Ru on Sn's site in Ru2CrSn (Fm-3m) (in the growth that favours it most) was studied in ML-r²SCAN with HSE06 band edges (remark: further charges may be stable), where its formation energy with Fermi level in mid gap equals 1.4 eV.
P vacancy in Na3P7 (P212121) (in the growth that favours it most) was studied in ML-r²SCAN with HSE06 band edges (remark: further charges may be stable), where its formation energy with Fermi level in mid gap equals 1.7 eV.
A H interstitial (Hᵢ) in BaNiO₂ (Cmcm, #63) (in the growth environment that most promotes this defect) was studied in ML-r²SCAN with HSE06 band edges (remark: further charges may be stable), where its formation energy with Fermi level in mid gap equals 1.2 eV.
A H interstitial in ZrRhLaBaO$_6$ (P2$_1$/m) was studied in an ML model of the study of a defect (r²SCAN, against HSE06's band edges, with one trapped carrier's self-interaction removed) (remark: further charges may be stable), where its defect's formation energy in mid-gap, under the growth that favours it equals 1.5 eV.
Within an ML model of the study of a defect (r²SCAN, against HSE06's band edges), a H interstitial in RuPSe (P2$_1$/c) (remark: further charges may be stable) is found to have a defect's formation energy in mid-gap, under the growth that favours it of 1.4 eV.
A Te self-interstitial in Ca$_3$TeS$_2$ (P-3m1) (at the chemical potential limit most favorable to the defect) was studied in ML-r²SCAN with HSE06 band edges (remark: further charges may be stable), where its formation energy with Fermi level in mid gap equals 3.1 eV.
Interstitial H in GaAlP2 (P-4m2) (in the growth that favours it most) was studied in ML-r²SCAN with HSE06 band edges (remark: further charges may be stable), where its formation energy with Fermi level in mid gap equals 2.1 eV.
A Hg antisite on the Ga site in Ga$_2$HgSe$_4$ (I-4) (at the chemical potential limit most favorable to the defect) was studied in ML-r²SCAN+rVV10 with HSE06 band edges (remark: further charges may be stable), where its formation energy with Fermi level in mid gap equals 0.6 eV.
Within ML-r²SCAN with HSE06 band edges, a Mg vacancy in MgCsP$_3$O$_9$ (P-6c2) (at the chemical potential limit most favorable to the defect) (remark: further charges may be stable) is found to have a formation energy with Fermi level in mid gap of 1.2 eV.
A substitutional P impurity at the S site in In$_4$CdAs$_4$S (R3m) (at the chemical potential limit most favorable to the defect) was studied in ML-r²SCAN+rVV10 with HSE06 band edges (remark: further charges may be stable), where its formation energy with Fermi level in mid gap equals 0.4 eV.
A substitutional P impurity at the Se site in In$_3$Zn$_2$Al$_2$Li$_3$Se$_{11}$ (P-1) (at the chemical potential limit most favorable to the defect) was studied in ML-r²SCAN with HSE06 band edges (remark: further charges may be stable), where its formation energy with Fermi level in mid gap equals 1.1 eV.
A substitutional F impurity at the S site in RuS$_2$ (Pa-3) (at the chemical potential limit most favorable to the defect) was studied in ML-r²SCAN with HSE06 band edges (remark: further charges may be stable), where its formation energy with Fermi level in mid gap equals 1.0 eV.